A fitted model's guesses for real and hypothetical materials (not calculations).

Calculations on the (102) surface of Mg2HgZnTe4 (I-42m) (from the bulk band edges) with ML-r2SCAN+rVV10 yield a valence band maximum below the vacuum level of 5.68 eV. With ML-r2SCAN+rVV10, we obtain for the (010) surface of AlPSe (C2/m) (from the bulk band edges) a valence band maximum below the vacuum level of 5.33 eV. With ML-HSE06, we obtain for C13H14Cl2O2Pb(001) surface (P2_1/m) (from the bulk band edges) a valence band maximum below the vacuum level of 6.37 eV. With ML-r2SCAN+rVV10, we obtain for the (101) surface of Cs3Sr2NpO6 (C2/m) (from the bulk band edges) a valence band maximum below the vacuum level of 2.15 eV.